A fitted model's guesses for materials that may not exist (not first-principles results)

Q: What does ML-HSE06 give for CaSc2Sb2O7 (No. 148)?
A: The estimated Eg is 3.89 eV.

Q: What does ML-evGW0 give for SrLi4Sn2Hg2O9 (No. 160)?
A: The estimated Eg is 2.95 eV.